Estimates from a network trained on simulations for possibly hypothetical materials (not first-principles results).

Within ML-r2SCAN shifted to the HSE06 gap, Al3BaS7Y (P2_1, No. 4) is found to have a linear absorption coefficient (direct transitions, 589 nm) of 0.0 per μm. Within ML-r2SCAN+U+rVV10 shifted to the HSE06 gap, Br6CrTl3 (P2_1/c, No. 14) is found to have a linear absorption coefficient (direct transitions, 589 nm) of 0.0 per μm.